1. crystalline CaN/ZrO$_{2}$ interface, with 2 O/nm² at the interface: ML-r2SCAN (remark: a learned potential made the glass; this method failed a lab check) gate electrode EWF 3.64 eV
2. crystalline Mo$_{3}$Sc/ZrO$_{2}$ interface, with 4.5 O/nm² at the interface: ML-r2SCAN (remark: a learned potential made the glass; this method failed a lab check) gate electrode EWF 3.68 eV
3. crystalline TaAlN$_{2}$/HfO$_{2}$ interface: ML-r2SCAN (remark: a learned potential made the glass; this method failed a lab check) gate electrode EWF 3.94 eV
4. LaTi/HfSiO$_{4}$ interface: ML-r2SCAN (remark: a learned potential made the glass; this method failed a lab check) gate electrode EWF 3.67 eV
5. PtY/Al$_{2}$O$_{3}$ interface: ML-r2SCAN (remark: a learned potential made the glass; this method failed a lab check) gate electrode EWF 3.52 eV
6. Nb$_{3}$Be/ZrO$_{2}$ interface: ML-r2SCAN (remark: a learned potential made the glass; this method failed a lab check) gate electrode EWF 3.92 eV
7. crystalline Ru$_{3}$Zr/SiO$_{2}$ interface: ML-r2SCAN (remark: a learned potential made the glass; this method failed a lab check) gate electrode EWF 4.10 eV
8. SbTi/HfO$_{2}$ interface, with 2 O/nm² at the interface: ML-r2SCAN (remark: a learned potential made the glass; this method failed a lab check) gate electrode EWF 3.91 eV
9. Mn$_{3}$Pd/HfO$_{2}$ interface, with 4.5 O/nm² at the interface: ML-r2SCAN (remark: a learned potential made the glass; this method failed a lab check) gate electrode EWF 4.71 eV
10. largely disordered W$_{3}$Sc/HfO$_{2}$ interface, with 4.5 O/nm² at the interface: ML-r2SCAN (remark: a learned potential made the glass; this method failed a lab check) gate electrode EWF 3.78 eV
11. crystalline HfRe/Al$_{2}$O$_{3}$ interface, with 7 O/nm² at the interface: ML-r2SCAN (remark: a learned potential made the glass; this method failed a lab check) gate electrode EWF 3.86 eV
12. crystalline MoTa/ZrO$_{2}$ interface, with 4.5 O/nm² at the interface: ML-r2SCAN (remark: a learned potential made the glass; this method failed a lab check) gate electrode EWF 3.98 eV
13. RuIr/Al$_{2}$O$_{3}$ interface, with 2 O/nm² at the interface: ML-r2SCAN (remark: a learned potential made the glass; this method failed a lab check) gate electrode EWF 5.07 eV
14. Zr$_{3}$Rh/ZrO$_{2}$ interface: ML-r2SCAN (remark: a learned potential made the glass; this method failed a lab check) gate electrode EWF 3.68 eV
15. Rh$_{3}$Mo/Al$_{2}$O$_{3}$ interface: ML-r2SCAN (remark: a learned potential made the glass; this method failed a lab check) gate electrode EWF 4.63 eV
16. In3Mn on amorphous ZrO2: ML-r2SCAN (remark: a learned potential made the glass; this method failed a lab check) gate electrode EWF 4.01 eV
17. crystalline ScZrN2 on amorphous ZrO2 with 7 O/nm² between them: ML-r2SCAN (remark: a learned potential made the glass; this method failed a lab check) gate electrode EWF 3.62 eV
18. Cd$_{3}$Pd/HfO$_{2}$ interface, with 4.5 O/nm² at the interface: ML-r2SCAN (remark: a learned potential made the glass; this method failed a lab check) gate electrode EWF 5.14 eV
19. W3Ga on amorphous Al2O3: ML-r2SCAN (remark: a learned potential made the glass; this method failed a lab check) gate electrode EWF 4.14 eV
20. CoHf on amorphous HfO2 with 2 O/nm² between them: ML-r2SCAN (remark: a learned potential made the glass; this method failed a lab check) gate electrode EWF 3.71 eV
21. CuSi/ZrO$_{2}$ interface: ML-r2SCAN (remark: a learned potential made the glass; this method failed a lab check) gate electrode EWF 4.04 eV
22. crystalline Cu$_{3}$Al/ZrO$_{2}$ interface: ML-r2SCAN (remark: a learned potential made the glass; this method failed a lab check) gate electrode EWF 3.96 eV
23. AuNi/SiO$_{2}$ interface: ML-r2SCAN (remark: a learned potential made the glass; this method failed a lab check) gate electrode EWF 4.67 eV
24. crystalline Au3V on amorphous Al2O3: ML-r2SCAN (remark: a learned potential made the glass; this method failed a lab check) gate electrode EWF 4.76 eV